Q: What does ML-r²SCAN+rVV10 give for the (010) surface of TeS (Cmc21) (from the bulk band edges)?
A: The VBM depth below vacuum is 5.04 eV.

Q: What does ML-r2SCAN give for the (001) surface of Na2SnF6 (P42/mnm) (from the bulk band edges)?
A: The VBM depth below vacuum is 8.60 eV.

Task: estimate the ML-r²SCAN+rVV10 result for the (011) surface of BaSrMgSbP (Cmc21) (from the bulk band edges).
Answer: VBM depth below vacuum 3.25 eV

Q: What does ML-r2SCAN give for the (021) AlCu5O4 surface (C2) (from the bulk band edges)?
A: The VBM depth below vacuum is 5.15 eV.

Task: estimate the ML-r²SCAN+U result for the (012) Cu7PbCa8F32 surface (P1) (from the bulk band edges).
Answer: VBM depth below vacuum 7.13 eV

Task: estimate the ML-HSE06 result for the (010) GeNiS3 surface (P2_1/c) (from the bulk band edges).
Answer: VBM depth below vacuum 6.84 eV

Q: What does ML-HSE06 give for the (11-26) surface of Ge2Pb3Te3 (R-3) (from the bulk band edges)?
A: The VBM depth below vacuum is 4.51 eV.

Q: What does ML-HSE06 give for the (111) TaTmBa2O6 surface (Fm-3m) (from the bulk band edges) (remark: 4f levels left out)?
A: The VBM depth below vacuum is 3.71 eV.

Q: What does ML-r2SCAN give for the (01-14) TlGaS2O8 surface (P-3m1) (from the bulk band edges)?
A: The VBM depth below vacuum is 7.98 eV.

Task: estimate the ML-r2SCAN result for the (111) NiZn7Ge8O24 surface (P4/mmm) (from the bulk band edges).
Answer: VBM depth below vacuum 6.64 eV

Task: estimate the ML-HSE06 result for the (100) AuCuGeSe3 surface (Iba2) (from the bulk band edges).
Answer: VBM depth below vacuum 5.66 eV

Task: estimate the ML-r²SCAN+rVV10 result for the (010) SbPSe3 surface (Pnma) (from the bulk band edges).
Answer: VBM depth below vacuum 5.15 eV